{"formula": "amorphous Al0.51Hf0.21Si0.18Sc0.1O1.7", "xc": "ML-r2SCAN meta-GGA", "remark": "a learned potential made the glass", "zero-frequency dielectric constant": 10.4}
{"formula": "amorphous Y0.81Ta0.19O1.69", "xc": "ML-r2SCAN meta-GGA", "remark": "a learned potential made the glass", "zero-frequency dielectric constant": 19.5}